Machine-learning estimates, not calculations

Compound; Theory; Remark; Result
NdZn(110)/RbSmO2(10-14); ML-estimated r2SCAN+rVV10; this method failed a lab check: work of separation; separation work 1.2 J/m^2
R-3m RbPrSe2(10-14) on R-3m RbHoS2(10-11); ML-estimated r2SCAN+rVV10; -; separation work 0.52 J/m^2
Hf2Si(211)/Mo(110); ML-estimated r2SCAN+rVV10; -; separation work 4.9 J/m^2
CaWO4(001)–Sr(001) interface; ML-estimated r2SCAN+rVV10; this method failed a lab check: a work of adhesion's change between two substrates; ideal work of separation (W_sep) 0.96 J/m^2
NdSe(100)/WC(10-10); ML-estimated r2SCAN+rVV10; -; separation work 2.79 J/m^2
Fm-3m Pt(110) on P-6m2 TaN(10-11); ML-estimated r2SCAN+rVV10; -; separation work 5.32 J/m^2
Ga2AsP(100) [zincblende (110)]/LaSF(001); ML-estimated r2SCAN+rVV10; -; separation work 0.46 J/m^2
BaSe(100)/Al2TiO5(010); ML-estimated r2SCAN+rVV10; -; separation work 0.61 J/m^2